Approximate values from a learned model for materials that may not exist (not simulated directly).

[ML-r2SCAN] Tm4B3C4 in No. 2, neutral Tm vacancy, Tm-rich conditions: unrelaxed formation energy = 6.2 eV
[ML-r2SCAN] SrCuGa2Ni in Imm2: interband ε2 (1.25 eV) = 24.8
[ML-r2SCAN] LiN3·H2O in No. 193: distance to the next conduction band = 0.05 eV
[ML-r2SCAN] LaHf2Zn9 in No. 166: resistivity times mean free path = 16.1 ×10⁻¹⁶ Ω m²
[ML-r2SCAN] Fr2Ca3B2P2O12 in No. 12, (1 1 0) surface plane: filled surface states above valence top = 0.298 eV
[ML-r2SCAN] YScSiO5 in C2/c: reflectance below the gap = 0.095
[ML-r2SCAN] La2Cu2Zn3 in No. 12: reflectance (450 nm) = 59.0 %
[ML-HSE06] MgRe2N4 in No. 60, (0 1 0) surface plane, from the bulk band edges: electron affinity = 2.20 eV
[ML-r2SCAN] Hf6Pd7Al16 in No. 225: Debye temperature of the mean phonon frequency = 407 K
[ML-r2SCAN+rVV10] Rb6SnSe3O11 in No. 164: volume = 18.7 Å³/atom
[ML-r2SCAN] Cr5VW6 in No. 71: interband ε2 (3 eV) = 24.2
[ML-r2SCAN] ZrInNi3Ag2Pt in No. 65: states at Fermi level with spin-orbit coupling = 0.449 per eV per atom
[ML-r2SCAN+rVV10 shifted to the HSE06 gap] C15H12F2S2 in No. 2: refractive index at long wavelengths = 1.88
[ML-r2SCAN+rVV10 shifted to the HSE06 gap] Sn8PH6NCl2O5 in No. 44: predicted onset above band gap = 0.201 eV
[ML-r2SCAN] TeSc5Al2 in P3m1: resistivity times mean free path along best axis = 26.1 ×10⁻¹⁶ Ω m²
[ML-r2SCAN] SrIn2Ga2 in No. 129: interband ε2 (1.5 eV) = 25.7